At the ML-r2SCAN level, Hf3Mn2Zn3Rh [I4/mmm, No. 139] shows an E_form of -0.33 eV atom⁻¹.

At the ML-r2SCAN+rVV10 level, Ta(110) on a rock salt-structured NbC(001) substrate (remark: this method failed a lab check) shows a W_sep of 3.88 J/m².

According to ML-r2SCAN+rVV10 with HSE06 band edges, Pd(111) on a B-type pentoxide-structured Ta2O5(110) substrate has an n-type barrier height of 2.46 eV.

At the ML-HSE06 level, Sc6As5Se [C2/m, No. 12] shows a predicted band gap of 0.00 eV.

According to ML-r2SCAN+rVV10, the Cs12O3Te2 (01-18) surface [R-3m, No. 166] has a γ_surf of 0.15 J/m².

At the ML-r2SCAN level, Li4RuO5 [C2/c, No. 15] shows an E_form of -1.76 eV atom⁻¹.

At the ML-r2SCAN+rVV10 with HSE06 band edges level, a Se antisite on the Te site (SeTe) in Cu2CoGeTe2Se2 [C2, No. 5] (Δμ at the growth limit of lowest defect ΔHf) (remark: further charges may be stable) shows a formation energy with the Fermi level at midgap of 0.02 eV.

At the ML-r2SCAN+rVV10 level, the NaZn2AlTe4 (101) surface [I-42m, No. 121] shows an ionization energy of 5.18 eV.

At the ML-DD-r2SCANH level, Rb4Re2O9 [P1, No. 1] shows a predicted band gap of 6.28 eV.

According to ML-r2SCAN+rVV10, CuZn(110) on Li2O(111) (antifluorite structure) (remark: this method failed a lab check) has a W_sep of 0.53 J/m².

According to ML-DD-RSH-CAM, a Ni-on-Zn substitution (NiZn) in ordered Hg0.25Zn0.75Se0.5S0.5 [C2, No. 5] (remark: further charges may be stable) has a transition level ε(0/−1) measured from the VBM of 2.23 eV.

At the ML-r2SCAN level, MnIr5Ga4 [P4/mmm, No. 123] shows an ωp of 4.16 eV.

At the ML-r2SCAN level, KVTeO6 [P312] shows a predicted band gap of 1.88 eV.

At the ML-r2SCANh level, ordered Te0.5Se0.5S3Pb [P21, No. 4] shows an E_form of -0.21 eV atom⁻¹.

According to ML-HSE06+SOC, the interface of In0.8125Ga0.1875As with In0.8125Ga0.1875As0.875P0.125 grown on AlAs0.6875Sb0.3125(001) (remark: this method failed a lab check) has an Ec(second layer) - Ec(first layer) of 0.05 eV.

According to ML-r2SCAN, LaMg3In2 [C2/m, No. 12] has an ωp of 2.96 eV.

At the ML-PBEsol level, the Ti3SbGe (101) surface [I-4, No. 82] shows an E_vac − EF of 3.99 eV.

At the ML-r2SCAN+rVV10 level, a film of hexagonal Nb4AlC3(0001) on hexagonal BaAgP(10-10), fit 2 (remark: this method failed a lab check) shows a W_sep of 2.07 J/m².

According to ML-r2SCAN+rVV10, the Cu(SCN)2 (001) surface [P-1, No. 2] has an ionization energy of 6.36 eV.

At the ML-r2SCAN level, glassy Fe–P–Te (33 at.% Fe, 53 at.% P and 14 at.% Te) (remark: a learned potential made the glass) shows a static relative permittivity εr of 21.4.

At the ML-r2SCAN+U level, NaFe(SO4)2 [C2/m] (at 300 K) shows a lattice thermal conductivity κl in the absence of isotopic disorder of 1.72 W m⁻¹ K⁻¹.

According to an ML model of the study of a defect (r2SCAN, against HSE06's band edges), Ag in an interstitial position (Ag_i) in Sr3In2As4 [C2/c, No. 15] (remark: further charges may be stable) has a defect formation energy for a midgap Fermi level, minimized over the allowed atomic chemical potentials of 1.19 eV.

At the ML-r2SCAN with HSE06 band edges level, a F-on-O substitution (FO) in La2Ta3O8S2 [Pnnm, No. 58] (Δμ at the growth limit of lowest defect ΔHf) (remark: further charges may be stable) shows a formation energy with the Fermi level at midgap of 1.09 eV.

At the ML-r2SCAN level, HfGa3Ir3PdPt6 [R3m, No. 160] shows an ωp of 3.68 eV.

According to ML-r2SCAN with HSE06's shift, amorphous Al40Ba32Li28 oxide (remark: a learned potential made the glass; this method failed a lab check) has a predicted Eg (Tauc) of 4.91 eV.

According to ML-HSE06, TiSn2O6 [P-421m, No. 113] has a predicted band gap of 3.59 eV.

According to ML-r2SCAN, a neutral Ir vacancy defect (VIr) in SmIr2Ga2 [P4/nmm, No. 129] (at the Ir-rich extreme) has a formation energy E_f of 1.36 eV.

According to ML-r2SCAN, the a-SiO2/a-HfO2 heterostructure with a ternary oxide interlayer of 75 cation% Nb and 25 cation% Ge (remark: a learned potential made the glass; this method failed a lab check; the HfO2 is largely crystalline) has a Vt shift of -0.188 V.

According to ML-r2SCAN, Mg4TiH8N16 [Cmcm] has a K0 of 45.0 GPa.

At the ML-r2SCAN+rVV10 level, Ca18Tl15Co13Ge2 [Pmmm, No. 47] shows a shear modulus of elasticity of 27.0 GPa.

At the ML-r2SCAN with HSE06 band edges level, a C-on-O substitution (CO) in ordered AgGa0.125Al0.875O2 [P1, No. 1] (Δμ at the growth limit of lowest defect ΔHf) (remark: further charges may be stable) shows a formation energy with the Fermi level at midgap of 6.66 eV.

According to ML-r2SCAN, the dilute limit of Cr doping in V [Im-3m, No. 229] has a solution energy E_sol (elemental solute reference) of -0.02 eV.